Machine-learning estimates, not calculations

Q: What does ML-estimated r2SCAN+rVV10 give for CoGa3 (111) deposited on NbGe2 (0001)?
A: The work of interfacial separation is 2.43 J m⁻².